| Crystal | Symmetry | Case | Method | Remark | Result |
|---|---|---|---|---|---|
| zinc indium nitride (Zn2InN) | P21/m | (20-1) slab | ML-r²SCAN | - | specific surface energy 0.56 J m⁻² |
| aluminum sulfide (AlS) | R-3m | Al monovacancy, optimal growth conditions for forming the defect | ML-r2SCAN+rVV10 with HSE06 band edges | further charges may be stable | midgap formation energy 1.81 eV |
| Im-3m Li(111) on P-3m1 CaMg2N2(0001) | - | - | ML-r2SCAN+rVV10 | this method failed a lab check | work of separation (WoS) 0.86 J m⁻² |
| LaAsS | Pnma | (112) slab | ML-r²SCAN | - | IP 4.28 eV |
| MnCoZn intermetallic | P3m1 | - | ML-r2SCAN, quasi-harmonic to first order | - | αV/3 at 300 K (r2SCAN) 15.1 ×10⁻⁶ K⁻¹ |
| Bi(0001)/1L-GaSe junction | - | - | ML-r2SCAN+rVV10 with HSE06 band edges | this method failed a lab check | Ec − EF at the interface 0.64 eV |
| Ru2HfIn intermetallic | P4/mmm | (201) slab | ML-RPBE | - | RPBE-calculated carbon adsorption energy ΔE_C* 1.31 eV |
| RaHf(BO3)2 | R-3c | (02-21) slab, from the bulk band edges | ML-r²SCAN | - | IP 6.70 eV |